Machine-learning estimates, not calculations

hexagonal NbAu2(11-20) on a hexagonal Si3N4(10-10) substrate | estimated r2SCAN+rVV10 (remark: this method failed a lab check: work of separation) | ideal work of separation 2.8 J/m²
δ-NbN(100) on a tetragonal Mo2B(101) substrate | estimated r2SCAN+rVV10 | ideal work of separation 3.8 J/m²